Estimated by a model fitted to DFT

| Compound | Method | Work of separation [J/m²] |
|---|---|---|
| V3B4(110) grown on ZrRu(100) | surrogate r2SCAN+rVV10 | 4.51 |
| TiAl3(101) grown on MgCu2(111) | surrogate r2SCAN+rVV10 | 3.21 |